Surrogate-model predictions

Q: What does ML-r2SCAN+rVV10 give for ZrMo2(100) on top of PtSi(100)?
A: The ideal work of separation is 4.3 J/m².

Q: What does ML-r2SCAN+rVV10 give for polar orthorhombic ZrO2(110) on top of CdZnTe2(100) [zincblende (110)]?
A: The ideal work of separation is 0.6 J/m².